## AgLaF4 (space group I4/mcm), at 300 K
ML-r2SCAN results
phonon thermal conductivity for a grain size of 100 nm: 1.59 W/(m K)

## Cd2GeO4 (space group Pnma), at 300 K
ML-r2SCAN results
phonon thermal conductivity for a grain size of 100 nm: 2.55 W/(m K)

## Sr3ZnIrO6 (space group C2/c), at 300 K
ML-r2SCAN results
phonon thermal conductivity for a grain size of 100 nm: 1.85 W/(m K)

## Nd3ReSb2O12 (space group Pmm2), at 300 K
ML-r2SCAN results
phonon thermal conductivity for a grain size of 100 nm: 1.77 W/(m K)

## Mg3WN4 (space group I-42m), at 300 K
ML-r2SCAN results
phonon thermal conductivity for a grain size of 100 nm: 17.7 W/(m K)

## Ba2LaRuO6 (space group C2/m), at 300 K
ML-r2SCAN results
phonon thermal conductivity for a grain size of 100 nm: 1.51 W/(m K)

## Cs2Sr3I8 (space group C2/m), at 300 K
ML-r2SCAN+rVV10 results
phonon thermal conductivity for a grain size of 100 nm: 0.376 W/(m K)

## Ga4N2S3 (space group Cm), at 300 K
ML-r2SCAN results
phonon thermal conductivity for a grain size of 100 nm: 9.8 W/(m K)

## Li2RaSe2 (space group I4/mmm), at 300 K
ML-r2SCAN results
phonon thermal conductivity for a grain size of 100 nm: 2.24 W/(m K)

## Ca3FeScO6 (space group R-3c), at 300 K
ML-r2SCAN+U results
phonon thermal conductivity for a grain size of 100 nm: 3.81 W/(m K)

## TiIn3O4F12 (space group P4/m), at 300 K
ML-r2SCAN+U results
phonon thermal conductivity for a grain size of 100 nm: 1.89 W/(m K)

## SrCdAsF (space group P4/nmm), at 300 K
ML-r2SCAN results
phonon thermal conductivity for a grain size of 100 nm: 1.86 W/(m K)

## Nd4TeSeO2F4 (space group C2/c), at 300 K
ML-r2SCAN results
phonon thermal conductivity for a grain size of 100 nm: 1.91 W/(m K)

## LiInGeO4 (space group Pnma), at 300 K
ML-r2SCAN results
phonon thermal conductivity for a grain size of 100 nm: 2.50 W/(m K)

## Ta2Ir2InSb (space group I-42d), at 300 K
ML-r2SCAN results
phonon thermal conductivity for a grain size of 100 nm: 8.7 W/(m K)

## Mg2LuRuO6 (space group P2_1/c), at 300 K
ML-r2SCAN results
phonon thermal conductivity for a grain size of 100 nm: 2.37 W/(m K)

## Al4TiO8 (space group C2/m), at 300 K
ML-r2SCAN results
phonon thermal conductivity for a grain size of 100 nm: 11.7 W/(m K)

## InAl2CrS6 (space group C2/c), at 300 K
ML-r2SCAN results
phonon thermal conductivity for a grain size of 100 nm: 1.85 W/(m K)

## La2ScCrSe6 (space group P2_1/c), at 300 K
ML-r2SCAN results
phonon thermal conductivity for a grain size of 100 nm: 1.52 W/(m K)

## Mg2Al2O5 (space group P-3m1), at 300 K
ML-r2SCAN+rVV10 results
phonon thermal conductivity for a grain size of 100 nm: 15.0 W/(m K)

## Ca4GeI4 (space group C2/m), at 300 K
ML-r2SCAN+rVV10 results
phonon thermal conductivity for a grain size of 100 nm: 1.09 W/(m K)

## LiCs3Ru2O6 (space group P-1), at 300 K
ML-r2SCAN results
phonon thermal conductivity for a grain size of 100 nm: 0.89 W/(m K)

## K4RuH6 (space group R-3c), at 300 K
ML-r2SCAN results
phonon thermal conductivity for a grain size of 100 nm: 1.79 W/(m K)

## Ca2SrSi2O7 (space group P-421m), at 300 K
ML-r2SCAN results
phonon thermal conductivity for a grain size of 100 nm: 1.24 W/(m K)

## Cu2RuF6 (space group Pnnm), at 300 K
ML-r2SCAN results
phonon thermal conductivity for a grain size of 100 nm: 1.54 W/(m K)

## YSeI (space group I-42m), at 300 K
ML-r2SCAN+rVV10 results
phonon thermal conductivity for a grain size of 100 nm: 1.34 W/(m K)

## LiMg3BiTe2 (space group Pmn2_1), at 300 K
ML-r2SCAN+rVV10 results
phonon thermal conductivity for a grain size of 100 nm: 2.27 W/(m K)

## Ba2CdTe3 (space group Pnma), at 300 K
ML-r2SCAN+rVV10 results
phonon thermal conductivity for a grain size of 100 nm: 0.81 W/(m K)

## CuTi2O5 (space group C2/c), at 300 K
ML-r2SCAN results
phonon thermal conductivity for a grain size of 100 nm: 4.23 W/(m K)

## CuLi5Se4S4 (space group Pbca), at 300 K
ML-r2SCAN+rVV10 results
phonon thermal conductivity for a grain size of 100 nm: 1.16 W/(m K)

## Sb2Ni2O5 (space group P-1), at 300 K
ML-r2SCAN+U results
phonon thermal conductivity for a grain size of 100 nm: 2.05 W/(m K)

## ZnFeTi(VO4)3 (space group R3c), at 300 K
ML-r2SCAN+U results
phonon thermal conductivity for a grain size of 100 nm: 1.73 W/(m K)